Within ML-DFT-r2SCAN, Nb₈InGaW₁₀ (P4/mmm, no. 123) is found to have an ε2^inter(2 eV) of 24.4.
Within ML-DFT-r2SCAN, AlVSn4 (I4/mcm) is found to have an electronic DOS at the Fermi energy of 0.402 per eV per atom.
Within ML-r²SCAN with HSE06 band edges, nitrogen-site sulfur (S_N) in Ca₂VN₃ (C2/c, no. 15) (at the defect's most favorable μ limit) (remark: further charges may be stable) is found to have a formation energy (charge -1, Fermi level at VBM) of 4.89 eV.
Within ML-DFT-r2SCAN, Pd₅Cu₆Au (Cmmm, no. 65) is found to have a R(650 nm) of 64.4 %.
Within ML-DFT-r2SCAN, ZnNi₄Rh (P6₃22, no. 182) is found to have a solar absorptance of an opaque sample of 30.6 %.
Y₂Ir₃CuGe₄ (P-4m2, no. 115) was studied in ML-DFT-r2SCAN, where its elastic modulus c44 equals 50.6 GPa.
Within ML-DFT-r2SCAN, Y₂AsSi (Amm2, no. 38) is found to have a Poisson's ratio ν of 0.216.
SrPt2Ga (R-3m) was studied in ML-DFT-r2SCAN, where its product of resistivity and mean free path equals 17.5 ×10⁻¹⁶ Ω m².
Sc₂Ir₂Ni (Immm, no. 71) was studied in ML-DFT-r2SCAN, where its electronic DOS at the Fermi energy equals 0.566 per eV per atom.
RhV₈ (I4/mmm, no. 139) was studied in ML-DFT-r2SCAN, where its unscreened intraband plasma energy equals 5.13 eV.
Within ML-DFT-r2SCAN, AlZr3VS8 (R3m) is found to have a phonon free energy Fph(200 K) of 27.9 meV per atom.
the cubic FeNi₃(110)/hexagonal HfB₂(11-20) interface, coincidence cell 4 was studied in ML-r²SCAN+rVV10, where its minimum distance across the interface d_min equals 2.01 angstrom.